A machine-learned model estimated all of the following values to approximate the stated functional; they are not calculations or measurements. Some random noise has been added.

Evaluating the complex binding energy (> 0 is attractive) for neutral pair from neutral constituents for Bi<sub>O</sub>–C<sub>Ge</sub> in rutile GeO<sub>2</sub> (P4<sub>2</sub>/mnm, no. 136) with ML-HSE gives 3.0 eV.
Q: What is the ML-HSE binding energy Eb (positive means attraction) for neutral defects for Pd on Cu's site next to interstitial Ta in Cu2O (Pn-3m)? A: about 0.6 eV.
Within the ML-r²SCAN approximation, the bulk-to-interface transfer energy (dopant energy at the best interface site minus that in the semiconductor) for a single arsenic atom replacing Si placed at the a-TaYO4-on-Si(001) interface (remark: an idealized interface; a learned potential made the glass) takes the value -0.6 eV.
For the binding energy (positive if they attract) (between neutral defects) for the (Al_i + Hf_i) complex in diamond-cubic Ge (Fd-3m), the ML-HSE value is about 1.4 eV.
The value we adopt for the ML-r²SCAN interface segregation energy (referenced to the dopant inside the semiconductor, negative if the best interface site attracts it) of magnesium on the Si sublattice in the interfacial region of Sc2Pt/Si(111) (remark: an idealized interface) is -1.3 eV.
For the interface between Ni(111) and Al2O3(100) (β-gallia structure) containing 12.3 carbon atoms per square nanometre (remark: not checked against measurements), ML-r²SCAN gives the relaxed work of separation as about 0.1 J m⁻².
Within ML-HSE, the binding energy of the complex (isolated defects minus complex) for neutral pair from neutral constituents for a vacancy of S next to Bi on Zn's site in zinc-blende ZnS (F-43m) comes to about 2.7 eV.
Within ML-HSE, the complex binding energy (neutral defects, positive means attraction) for Mn on Ge's site next to interstitial Cr in zinc-blende SiGe (F-43m, an ordered alloy) comes to 2.7 eV.
Within ML-r2SCAN+rVV10, the work of separation (relaxed separated slabs minus the joined interface, per unit area, with the impurity on its preferred side) for the Al3Sc(111)/NbB(010) (CrB structure) interface with a sheet density of 1.1e15 boron atoms per cm² (remark: this method has passed no lab check, and failed one on pairs that react) comes to 4.1 J m⁻².
Applied to a single cobalt interstitial added to a single Bi3V defect in diamond cubic silicon, ML-HSE gives the attachment energy (one extra neutral interstitial joining a neutral cluster, positive if bound) as 1.2 eV.
Our ML-r2SCAN+rVV10 estimate of the relaxed separation work for Cu(111) on MgB2(10-11) (aluminium diboride structure) with a sheet density of 4.4e14 chlorine atoms per cm² between them (remark: this method has passed no lab check, and failed one on pairs that react) is 0.3 J m⁻².
Going by ML-HSE, the binding energy E$_{b}$ (energy released on pairing) for neutral pair from neutral constituents for a pair made of a N interstitial and B-site Ag in cubic BAs should be about 0.9 eV.
For the Sn(100)/VN(001) (rock salt structure) stack with a sheet density of 4.0e14 fluorine atoms per cm² between the layers (remark: not checked against measurements), ML-r²SCAN gives the relaxed interfacial work of separation as about 0.35 J m⁻².
Note on an interstitial manganese atom at the interface that Ge(001) forms with TaMoN (remark: an idealized interface): best-site segregation energy (interface minus semiconductor interior) with ML-r²SCAN is -3.2 eV.
